Machine-learning estimates, not calculations

{"compound": "NiAl(110)/C-terminated W2C(110) stack", "method": "estimated r2SCAN+rVV10", "remark": "this method has passed no lab check, and failed one on pairs that react", "ideal work of separation [J m-2]": 2.6}
{"compound": "Nb3Te4(10-10) on ferroelectric orthorhombic ZrO2(100)", "method": "estimated r2SCAN+rVV10", "remark": "this method failed a lab check: work of separation", "ideal work of separation [J m-2]": 1.2}
{"compound": "HfH2(101) on HoRh(110)", "method": "estimated r2SCAN+rVV10", "ideal work of separation [J m-2]": 2.3}
{"compound": "Ni2Si(100) on CaWO4(112)", "method": "estimated r2SCAN+rVV10", "remark": "this method failed a lab check: work of separation", "ideal work of separation [J m-2]": 1.1}
{"compound": "Ag(111) on Ta2Ni(211)", "method": "estimated r2SCAN+rVV10", "ideal work of separation [J m-2]": 3.1}
{"compound": "Rh(001) on TiC(001) (rock salt structure)", "method": "estimated r2SCAN+rVV10", "remark": "this method has passed no lab check, and failed one on pairs that react", "ideal work of separation [J m-2]": 3.8}
{"compound": "P-3m1 Sc2C(01-11) on P63/mmc MnTe(10-10)", "method": "estimated r2SCAN+rVV10", "remark": "this method failed a lab check: work of separation", "ideal work of separation [J m-2]": 1.4}
{"compound": "Y(0001)/ZrSi(210) stack", "method": "estimated r2SCAN+rVV10", "remark": "this method has passed no lab check, and failed one on pairs that react", "ideal work of separation [J m-2]": 2.5}
{"compound": "Sb2Se3(100) on CaSe(100)", "method": "estimated r2SCAN+rVV10", "ideal work of separation [J m-2]": 0.3}
{"compound": "Ni3Se2(01-12) on TlBiS2(10-14)", "method": "estimated r2SCAN+rVV10", "remark": "this method failed a lab check: work of separation", "ideal work of separation [J m-2]": 0.4}
{"compound": "Zr5Ge3(10-10) on ZrTe3(001)", "method": "estimated r2SCAN+rVV10", "ideal work of separation [J m-2]": 2}
{"compound": "Zn(0001) on PbCl2(101)", "method": "estimated r2SCAN+rVV10", "remark": "this method failed a lab check: work of separation", "ideal work of separation [J m-2]": 0.4}
{"compound": "Pd3Te2(110) on Mg3Sb2(10-11)", "method": "estimated r2SCAN+rVV10", "remark": "this method failed a lab check: work of separation", "ideal work of separation [J m-2]": 1.1}
{"compound": "HfSiS(001) on NbP(001)", "method": "estimated r2SCAN+rVV10", "ideal work of separation [J m-2]": 2.3}
{"compound": "P63/mmc Ti2AlN(0001) on Fm-3m RbI(110)", "method": "estimated r2SCAN+rVV10", "remark": "this method failed a lab check: work of separation", "ideal work of separation [J m-2]": 0.5}
{"compound": "BeO(0001)B on TcP3(100)", "method": "estimated r2SCAN+rVV10", "ideal work of separation [J m-2]": 0.7}
{"compound": "TiC(100) on Ti5Se4(110)", "method": "estimated r2SCAN+rVV10", "ideal work of separation [J m-2]": 1.2}
{"compound": "Ni(111) on BaO(110) (rock salt structure)", "method": "estimated r2SCAN+rVV10", "remark": "this method failed a lab check: a work of adhesion's change between two substrates", "ideal work of separation [J m-2]": 1.3}
{"compound": "WC(11-20) on Mo2B(101)", "method": "estimated r2SCAN+rVV10", "ideal work of separation [J m-2]": 5.2}
{"compound": "Nb5Se4(100) on ZrSi2(010)", "method": "estimated r2SCAN+rVV10", "ideal work of separation [J m-2]": 1.1}
{"compound": "P6422 TaSi2(10-10) on P42/mnm SnO2(100)", "method": "estimated r2SCAN+rVV10", "remark": "this method failed a lab check: work of separation", "ideal work of separation [J m-2]": 3}
{"compound": "MoSe2(0001) on KLuS2(0001)", "method": "estimated r2SCAN+rVV10", "ideal work of separation [J m-2]": 0.3}
{"compound": "Ag(100) on Co2FeAl(111)", "method": "estimated r2SCAN+rVV10", "ideal work of separation [J m-2]": 2.5}
{"compound": "CuInSe2(103) on MgMoN2(10-10)", "method": "estimated r2SCAN+rVV10", "ideal work of separation [J m-2]": 1.5}